bilayer GeTe2 by ML-r²SCAN+rVV10 (remark: this method failed a lab check) -> work of adhesion (W_ad) 0.33 J/m2
bilayer HfNbS4 by ML-r²SCAN+rVV10 (remark: this method failed a lab check) -> work of adhesion (W_ad) 0.33 J/m2
bilayer LuOCl by ML-r²SCAN+rVV10 (remark: this method failed a lab check) -> work of adhesion (W_ad) 0.29 J/m2
bilayer FeO2 by ML-r²SCAN+rVV10 (remark: this method failed a lab check) -> work of adhesion (W_ad) 0.42 J/m2
bilayer Pt2TlS3 by ML-r²SCAN+rVV10 (remark: this method failed a lab check) -> work of adhesion (W_ad) 0.49 J/m2
bilayer CsHg5Br11 by ML-r²SCAN+rVV10 (remark: this method failed a lab check) -> work of adhesion (W_ad) 0.31 J/m2
bilayer TaNi2Te3 by ML-r²SCAN+rVV10 (remark: this method failed a lab check) -> work of adhesion (W_ad) 0.35 J/m2
bilayer Hf3Te2 by ML-r²SCAN+rVV10 (remark: this method failed a lab check) -> work of adhesion (W_ad) 0.46 J/m2
bilayer FeAl2Te4 by ML-r²SCAN+rVV10 (remark: this method failed a lab check) -> work of adhesion (W_ad) 0.25 J/m2
bilayer Nb2GeTe4 by ML-r²SCAN+rVV10 (remark: this method failed a lab check) -> work of adhesion (W_ad) 0.33 J/m2
bilayer AgAsP2Se6 by ML-r²SCAN+rVV10 (remark: this method failed a lab check) -> work of adhesion (W_ad) 0.27 J/m2
bilayer CrOCl by ML-r²SCAN+rVV10 (remark: this method failed a lab check) -> work of adhesion (W_ad) 0.24 J/m2
bilayer InI2 by ML-r²SCAN+rVV10 (remark: this method failed a lab check) -> work of adhesion (W_ad) 0.18 J/m2
bilayer MnCl2F12 by ML-r²SCAN+rVV10 (remark: this method failed a lab check) -> work of adhesion (W_ad) 0.23 J/m2
bilayer SeAs2S6 by ML-r²SCAN+rVV10 (remark: this method failed a lab check) -> work of adhesion (W_ad) 0.27 J/m2
bilayer BiSbS3 by ML-r²SCAN+rVV10 (remark: this method failed a lab check) -> work of adhesion (W_ad) 0.28 J/m2
bilayer SnF4 by ML-r²SCAN+rVV10 (remark: this method failed a lab check) -> work of adhesion (W_ad) 0.47 J/m2
bilayer Nb3ITe8 by ML-r²SCAN+rVV10 (remark: this method failed a lab check) -> work of adhesion (W_ad) 0.33 J/m2
2L-HfNI (SG 59) by ML-r²SCAN+rVV10 (remark: this method failed a lab check) -> work of adhesion (W_ad) 0.28 J/m2
2L-NbTe2 (SG 160) by ML-r²SCAN+rVV10 (remark: this method failed a lab check) -> work of adhesion (W_ad) 0.45 J/m2
bilayer Cr3S4 by ML-r²SCAN+rVV10 (remark: this method failed a lab check) -> work of adhesion (W_ad) 0.37 J/m2
bilayer Ta4Co2PdSe12 by ML-r²SCAN+rVV10 (remark: this method failed a lab check) -> work of adhesion (W_ad) 0.34 J/m2
bilayer TaPtSe5 by ML-r²SCAN+rVV10 (remark: this method failed a lab check) -> work of adhesion (W_ad) 0.35 J/m2
2L-HfBr3 (SG 151) by ML-r²SCAN+rVV10 (remark: this method failed a lab check) -> work of adhesion (W_ad) 0.21 J/m2